Estimated by a model fitted to DFT

We ran ML-predicted r2SCAN+rVV10 on Pm-3m MgPd(111) on P63/mcm Hf5Ge3(0001) and found that its work per unit area to separate the interface into two free surfaces is 3.85 J m-2.
We ran ML-predicted r2SCAN+rVV10 on I4/mcm TiSb2(101) on I4/mmm Pt2Si(101) and found that its work per unit area to separate the interface into two free surfaces is 2.14 J m-2.
When Cr(110) on LiCl(110) (rock salt structure) is calculated with ML-predicted r2SCAN+rVV10 (remark: this method failed a lab check: a work of adhesion's change between two substrates), the reversible work per unit area to separate the interface into two free surfaces is 0.75 J m-2.
When a B27-TiB(001)/tetragonal MoSi2(001) stack is calculated with ML-predicted r2SCAN+rVV10, the work per unit area to separate the interface into two free surfaces is 4.26 J m-2.
We ran ML-predicted r2SCAN+rVV10 on a cubic SiC2N4(100)/tetragonal Ca4Sb2O(001) stack and found that its work per unit area to separate the interface into two free surfaces is 0.66 J m-2.
We ran ML-predicted r2SCAN+rVV10 on P63/mmc Hf(10-11) on Pm-3m BaZrO3(110) (remark: this method failed a lab check: work of separation) and found that its work per unit area to separate the interface into two free surfaces is 2.23 J m-2.
When Pm-3m HfRu(100) on P213 RuSi(100) is calculated with ML-predicted r2SCAN+rVV10 (remark: this method failed a lab check: work of separation), the work per unit area to separate the interface into two free surfaces is 5.2 J m-2.
We ran ML-predicted r2SCAN+rVV10 on a CsCl-type PrHg(110)/cubic Bi2Sn2O7(110) stack (remark: this method failed a lab check: work of separation) and found that its work per unit area to separate the interface into two free surfaces is 2.66 J m-2.
We ran ML-predicted r2SCAN+rVV10 on a L12 VIr3(100)/cubic LaZn(110) stack and found that its work per unit area to separate the interface into two free surfaces is 4.12 J m-2.
We ran ML-predicted r2SCAN+rVV10 on an orthorhombic Rb2ZnCl4(010)/hexagonal MoTe2(0001) stack and found that its work per unit area to separate the interface into two free surfaces is 0.17 J m-2.
We ran ML-predicted r2SCAN+rVV10 on NiAl(110) bonded to Si2N2O(010) (remark: this method failed its lab check) and found that its reversible work per unit area to separate the interface into two free surfaces is 1.98 J m-2.
When CuAu(101) on Ti-ended PbTiO3(100) (tetragonal perovskite structure) is calculated with ML-predicted r2SCAN+rVV10 (remark: this method failed a lab check: a work of adhesion's change between two substrates), the reversible work per unit area to separate the interface into two free surfaces is 0.97 J m-2.
When R-3c Al2O3(0001) on P-3m1 Nd2O2Se(0001) is calculated with ML-predicted r2SCAN+rVV10, the work per unit area to separate the interface into two free surfaces is 1.87 J m-2.
When a bcc Nb(100)/orthorhombic Ba2ZnAs2(010) stack is calculated with ML-predicted r2SCAN+rVV10 (remark: this method failed a lab check: work of separation), the work per unit area to separate the interface into two free surfaces is 1.95 J m-2.
We ran ML-predicted r2SCAN+rVV10 on a cubic Co2MnSi(111)/tetragonal Hf2Si(001) stack and found that its work per unit area to separate the interface into two free surfaces is 4.59 J m-2.
We ran ML-predicted r2SCAN+rVV10 on a cubic TiN(100)/monoclinic B4C(010) stack (remark: this method failed a lab check: work of separation) and found that its work per unit area to separate the interface into two free surfaces is 2.24 J m-2.